Within ML-r2SCAN+rVV10, amorphous Ge25As9In13Se53 (remark: a learned potential made the glass) is found to have an E_form of -0.3 eV atom⁻¹.

Within ML-DFT-r2SCAN, tetragonal BaSrTiO4 (barium strontium titanium oxide) (I4mm, #107) is found to have an average electron effective mass of 0.7 m_0.

Within ML-r2SCAN+rVV10 with HSE06 band edges, the Rb2CaH4 (001) (I4/mmm)/LaAlO3 (110) (Pm-3m) heterointerface is found to have a valence band discontinuity ΔEv (positive if higher in Rb2CaH4) of 1.7 eV.

monoclinic Sr6WIr2O12 (strontium tungsten iridium oxide) (C2/m, #12) (absolute temperature 300 K) was studied in ML-r2SCAN+U, where its lattice thermal conductivity without isotope scattering equals 3.1 W m-1 K-1.

Within ML-DFT-r2SCAN, HfW2 on Ge(110) is found to have an interface energy E_int of 0.5 J m-2.

orthorhombic Fe12Si2SnAu (Cmm2, #35) was studied in ML-DFT-PBEsol, where its intrinsic resistivity at 300 K equals 26 uOhm cm.

The (112) face of tetragonal RuAu2Al2 intermetallic (I4/mmm, #139) was studied in ML-RPBE, where its hydrogen adsorption energy calculated with the RPBE functional equals -0.3 eV.

crystalline La3Pb on amorphous Al2O3 was studied in ML-DFT-r2SCAN (remark: a learned potential made the glass; this method failed a lab check), where its effective work function (EWF) equals 3.3 eV.